Estimated by a model fitted to DFT

| Compound | Functional | Remark | Separation work [J/m^2] |
|---|---|---|---|
| NiTe₂ (0001)/InVO₄ (010) interface | estimated r2SCAN+rVV10 | this method failed a lab check: work of separation | 0.4 |